Surrogate-model predictions

4H-SiC, I_C-O_C pair by estimated HSE06 (remark: shallow levels aren't counted) → energy of the 0/-1 transition below the conduction band bottom 0.29 eV
rutile GeO2 [P42/mnm], complex of a B_Ge substitution and a N interstitial by ML-HSE06 (remark: shallow levels aren't counted) → transition level below conduction band (+2/+1) 2.8 eV
zinc-blende InP, one Mn atom in place of a host In atom directly beside a single C interstitial by surrogate HSE06 (remark: shallow levels aren't counted) → +1/0 level below the conduction band minimum 0.7 eV
m-HfO2, O on Hf's site next to a vacancy of O by ML-estimated HSE06 (remark: shallow levels aren't counted) → +2/+1 thermodynamic level below the CBM 3.13 eV
α-Al2O3 [R-3c], missing aluminum atom paired with an extra, interstitial oxygen atom by surrogate HSE06 (remark: shallow levels aren't counted) → E_C − ε(-3/-5) 2.93 eV